Neural-network predictions for materials that may not exist (not simulated directly)

Compound  Symmetry  System  Functional  Surface energy σ [J m-2]
Cu₄SnP₁₀  R3m  (0001) slab  ML-r2SCAN+rVV10  0.86
Na₄Ba₃P₄  Immm  (001) slab  ML-r2SCAN+rVV10  0.67
Hf₆AlWCN₇  P-3c1  (10-12) slab  ML-DFT (PBEsol)  1.99
Mg₁₅HgCd₈Te₈Se₁₆  P1  (010) slab  ML-DFT (r2SCAN)  0.38
TeCrO₄  P2₁/c  (001) slab  ML-DFT (r2SCAN)  0.72
ZnAlSbTe  Pmm2  (100) slab  ML-r2SCAN+rVV10  0.60
Sr₄FeO₆  R-3c  (01-12) slab  ML-DFT (r2SCAN)  1.02
Ni5Cu3  R-3m  (0001) surface  ML-DFT (r2SCAN)  1.82
KBaInWO₆  P3  (0001) slab  ML-DFT (r2SCAN)  0.73
RbTlGa₂Pb₃  C2/m  (001) slab  ML-r2SCAN+rVV10  0.38
Li6Ni17WO36  I4/m  (310) surface  ML-r2SCAN+U+rVV10  1.47
LiScZn₁₇  R3m  (10-11) slab  ML-r2SCAN+rVV10  1.17